Rough figures, taken from calculations and perturbed at random.

In this work, the rigid work of separation for a crystalline Mo$_3$WC$_4$ electrode on a-HfSiO$_4$, with 4.5 O/nm² at the interface (remark: a learned potential made the glass) at the approximate r2SCAN level is about 2.47 J/m^2.
In approximate r2SCAN+rVV10, the unrelaxed W$_{sep}$ associated with monolayer MoSe2 on Ta(111) is about 1.9 J/m^2.
Based on approximate r2SCAN+rVV10, the unrelaxed W$_{sep}$ for Ru(0001)/h-BN monolayer is estimated at 0.76 J/m^2.
For the unrelaxed W$_{sep}$ of Ti(11$\bar{2}$0)/GeS monolayer (remark: the sheet didn't stay whole), approximate r2SCAN+rVV10 yields 8.7 J/m^2.
For Al(100)/antimonene monolayer, the unrelaxed W$_{sep}$ expected from approximate r2SCAN+rVV10 is 0.18 J/m^2.
According to approximate r2SCAN, the rigid work of separation for an AuTi electrode on a-HfSiO$_4$ (remark: a learned potential made the glass) equals about 1.59 J/m^2.
The approximate r2SCAN prediction for the rigid work of separation of a crystalline Hf$_3$WC$_4$ electrode on a-HfO$_2$, with 4.5 O/nm² at the interface (remark: a learned potential made the glass) is about 3.5 J/m^2.
The unrelaxed W$_{sep}$ for ZrC(100)/PbI$_2$ monolayer, according to approximate r2SCAN+rVV10, is about 0.32 J/m^2.
